Values estimated by a neural network for possibly hypothetical materials:

- RaPbI4 (space group P2/c), (100) surface: ML-r2SCAN surface energy 0.13 J/m²
- a-SiO2/a-HfO2 heterostructure with a ternary oxide interlayer of 50 cation% Ce and 50 cation% Gd: ML-r2SCAN (remark: a learned potential made the glass; this method failed a lab check; the HfO2 is largely crystalline) threshold shift -0.475 V
- AgCd on amorphous Al2O3 with 2 O/nm² between them: ML-r2SCAN (remark: a learned potential made the glass) unrelaxed work of separation 1.96 J/m²
- MnMo2Si (space group P42/mmc), (001) surface: ML-r2SCAN work function 4.17 eV
- Ca3GdSc5O12 (space group P21/c), (011) surface, from the bulk band edges: ML-HSE06 ionization potential 6.21 eV
- NbNi3 on BeTe(001): ML-r2SCAN interface energy 1.29 J/m²
- ordered Hf0.75Ti0.25O2 (space group P-1), Nb-on-Ti substitution (Nb_Ti): ML-r2SCAN with HSE06 band edges (remark: further charges may be stable) transition level above valence band (+1/0) 3.67 eV
- Na2Si2S5 (space group Cmcm): ML-HSEsol predicted band gap 4.26 eV